Crystal	Symmetry	Functional	Result
Ca3Y2Zn18Te4	P6/mmm	ML-r²SCAN	width of the hyperbolic region 0.000 eV
Ca2AgZn	Pmm2, No. 25	ML-r²SCAN	plasmonic quality factor −ε1/ε2 at 633 nm 1.47
Ta2O(PO4)	C2/c, No. 15	ML-r2SCAN shifted to the HSE06 gap	α_dir(589 nm) 6.3 per μm
BaCaAgZn	P3m1, No. 156	ML-r²SCAN	ρλ product along the least favorable axis 26.5 ×10⁻¹⁶ Ω m²